Estimated by a model fitted to DFT

Crystal  Theory  Remark  Work of separation [J/m²]
Cmcm BaPdS2(110) on P63/m Si3N4(11-20)  ML-predicted r2SCAN+rVV10  -  1.3
cubic Ir(110) on cubic VN(100)  ML-predicted r2SCAN+rVV10  -  3
hexagonal Hf2S(0001) on tetragonal Nb3B2(110)  ML-predicted r2SCAN+rVV10  -  5.2
I4/mmm VNi3(001) on P21/c Ba3As14(010)  ML-predicted r2SCAN+rVV10  this method failed a lab check: work of separation  2.7
hexagonal BN(0001) on tetragonal BAsO4(100)  ML-predicted r2SCAN+rVV10  -  0.2
orthorhombic PtGe2(010) on cubic AlAs(100)  ML-predicted r2SCAN+rVV10  this method failed a lab check: work of separation  1.6
Pbam Ti9Se2(100) on Fm-3m Al(110)  ML-predicted r2SCAN+rVV10  -  3.4
zinc-blende ZnTe(110) on cubic GeTe(110)  ML-predicted r2SCAN+rVV10  -  0.6
β′-TaRu(111) on tetragonal Nb3B2(111)  ML-predicted r2SCAN+rVV10  -  4.8
P212121 KAs(001) on I4/mmm Na2HgO2(001)  ML-predicted r2SCAN+rVV10  -  0.4
bcc Na(111) on body-centered tetragonal In(101)  ML-predicted r2SCAN+rVV10  -  0.9
fcc Ag(100) on A15 Nb3Au(110)  ML-predicted r2SCAN+rVV10  -  2.9